Surrogate-model predictions

Pm-3m CoAl(110) on Aea2 Si2CN4(100) by surrogate r²SCAN+rVV10 (remark: this method failed a lab check: work of separation) => interface separation energy 1.6 J/m²